Rough figures, taken from calculations and perturbed at random.

Using approximate HSE06, we find that the band offset shift (In0.5Al0.5As − In0.5Ga0.5As) for Sc substituting for Al, Ga or In at the In0.5Al0.5As/In0.5Ga0.5As(001) interface (at a coverage of 1.44 × 10¹⁴ atoms cm⁻²) is about 0.0 eV.
The approximate r²SCAN number for the band offset shift (In0.5Ga0.5P − GaAs) of Fe in place of Ga or In at the interface of In0.5Ga0.5P on GaAs(001) (1.56×10¹⁴ per cm²) is about 0.02 eV.
Approximate r²SCAN predicts the change in the band-edge discontinuities (germanium minus Si0.25Ge0.75) for substitutional Pb on Ge or Si sites at the Ge/Si0.25Ge0.75(001) interface (at a coverage of 1.59 × 10¹⁴ atoms cm⁻²) (remark: the alloy is an ordered stand-in) to be -0.02 eV.
For P replacing As at the interface between AlAs and the GaAs(001) substrate (at a coverage of 1.56 × 10¹⁴ atoms cm⁻²), the approximate r²SCAN band offset shift (AlAs − GaAs) is 0.0 eV.
Note that the approximate HSE06 band offset shift (In0.5Al0.5P − In0.5Ga0.5P) for As replacing P at the interface between In0.5Al0.5P and the In0.5Ga0.5P(001) substrate (at a coverage of 1.55 × 10¹⁴ atoms cm⁻²) is -0.02 eV.
Approximate HSE06 puts the band offset shift (In0.25Ga0.75N − GaN) for the Zn-for-Ga or Zn-for-In substitution at the heterointerface of In0.25Ga0.75N on (0001)-oriented GaN (at a coverage of 2.85 × 10¹⁴ atoms cm⁻²) at about 0.2 eV.
Property: change in the band offsets of GaAs relative to Ge; system: S in place of Ge at the interface of GaAs on Ge(001) (1.55×10¹⁴ per cm²); approximate r²SCAN value: 0.42 eV.
As for Si0.5Ge0.5 on Ge(001) with a substitutional Sn impurity (Ge or Si site) at the interface (at a coverage of 1.55 × 10¹⁴ atoms cm⁻²) (remark: the alloy is an ordered stand-in), the change in the band offsets of Si0.5Ge0.5 relative to Ge with approximate r²SCAN comes out at about 0.02 eV.
In the approximate HSE06 description of Sn in place of Ge or Si at the interface of Si on Si0.75Ge0.25(001) (1.66×10¹⁴ per cm²) (remark: the alloy is an ordered stand-in), the change in the band-edge discontinuities (silicon minus Si0.75Ge0.25) is about -0.01 eV.
System: B in place of Ga or In at the interface of In0.25Ga0.75N on GaN(0001) (2.85×10¹⁴ per cm²); functional: approximate HSE06; band offset shift (In0.25Ga0.75N − GaN): about -0.17 eV.
System: Pb_Si at the GaP/Si(001) heterointerface (at a coverage of 1.69 × 10¹⁴ atoms cm⁻²); functional: approximate HSE06; change in the band offsets of GaP relative to Si: 0.14 eV.
With approximate r²SCAN, the change in the band-edge discontinuities (silicon minus Si0.75Ge0.25) for the O interstitial at the interface between the Si layer and the underlying Si0.75Ge0.25(001) (at a coverage of 1.66 × 10¹⁴ atoms cm⁻²) (remark: the alloy is an ordered stand-in; a nearly equal site gives another shift) is -0.05 eV.
